Neural-network predictions for known or invented materials (not first-principles results):

When the (100) surface of La4Co3O10 (Fmm2) is calculated with ML-r2SCAN, the work function is 3.19 eV. When the (0001) surface of GeZn (R-3m) is calculated with ML-r2SCAN, the work function is 4.58 eV. We ran ML-r2SCAN on the (112) surface of TbTa3 (Immm) and found that its work function is 3.92 eV. We ran ML-r2SCAN on an IrLa2(110) slab (No. 139) and found that its work function is 2.58 eV.